{"formula": "Co5Er3Y2Ge3Te3", "sg": "P-42m", "xc": "ML-r²SCAN", "bulk over shear modulus": 1.67}
{"formula": "MoNb3Te2", "sg": "P4mm", "xc": "ML-r²SCAN", "bulk over shear modulus": 2.01}
{"formula": "LaFe11", "sg": "I41/amd", "xc": "ML-r²SCAN", "bulk over shear modulus": 2.33}
{"formula": "AlCr2ScO6", "sg": "R3", "xc": "ML-r2SCAN+U", "bulk over shear modulus": 1.92}
{"formula": "Ca3BC17", "sg": "Amm2", "xc": "ML-r²SCAN", "bulk over shear modulus": 1.54}
{"formula": "Re3TaZr2", "sg": "R-3m", "xc": "ML-r²SCAN", "bulk over shear modulus": 3.02}
{"formula": "Bi7Ag2Y15Ca2As12", "sg": "R-3m", "xc": "ML-r2SCAN+rVV10", "bulk over shear modulus": 1.77}
{"formula": "Fe3GePo2", "sg": "I4_1/amd", "xc": "ML-r²SCAN", "bulk over shear modulus": 1.91}
{"formula": "TiCs2Se3", "sg": "P-1", "xc": "ML-r2SCAN+rVV10", "bulk over shear modulus": 2.39}
{"formula": "ZnRuNiMg", "sg": "F-43m", "xc": "ML-r²SCAN", "bulk over shear modulus": 2.31}
{"formula": "GaLaAs2S4", "sg": "Cm", "xc": "ML-r2SCAN+rVV10", "bulk over shear modulus": 2.07}
{"formula": "Pd3LaSe4", "sg": "Pm-3n", "xc": "ML-r²SCAN", "bulk over shear modulus": 3.40}
{"formula": "IrPdZnSc", "sg": "P4mm", "xc": "ML-r²SCAN", "bulk over shear modulus": 2.61}
{"formula": "LaCu11", "sg": "I41/amd", "xc": "ML-r²SCAN", "bulk over shear modulus": 3.12}
{"formula": "CuSm4Se2S", "sg": "P2/m", "xc": "ML-r2SCAN+rVV10", "bulk over shear modulus": 2.09}
{"formula": "PtIrNbTa", "sg": "Pmmm", "xc": "ML-r²SCAN", "bulk over shear modulus": 2.22}